Crystal & Symmetry & Theory & Linear birefringence \\
\hline
Mg3Al2N4 & C2/c & ML-r²SCAN & 0.062 \\
SrCrSn(AsO$_{4}$)$_{3}$ & R$\bar{3}$ & ML-r²SCAN+U and HSE06 & 0.031 \\